Estimates, from a fitted model

# ML-estimated formation enthalpy per atom [eV/atom]; ML-estimated Debye temperature [K]; ML-estimated thermal conductivity [W m⁻¹ K⁻¹]
Ti4FePd3, -0.47 300 12.5
RbCd2NF2, -1.43 260 1.95
NbO3, -2.63 440 4.03
FeTi6O13, -3.09 640 3.22
LaRb2LiCl6, -2.46 200 0.76
DyAsS4, -1.00 250 2.11
Cu0.95Zn0.05AsO5.5H4, -1.14 390 2.64
Pt51Te14, -0.10 170 11.4